Estimates for ideal, clean interfaces

formula	method	remark	ideal work of separation (W_sep) [J m⁻²]
body-centered cubic V(100)/orthorhombic Pt2Ge3(100) interface	surrogate r²SCAN+rVV10	-	4.1
P63/mmc Ti2GaN(0001) on C2/c LaNbO4(110)	surrogate r²SCAN+rVV10	this method failed a lab check: work of separation	1.2
Cu3Au-type VIr3(110)/orthorhombic Si2N2O(100) interface	surrogate r²SCAN+rVV10	this method failed a lab check: work of separation	3.4
P-3m1 Ti2O(0001) on P63mc InN(10-10)	surrogate r²SCAN+rVV10	this method failed a lab check: work of separation	4.5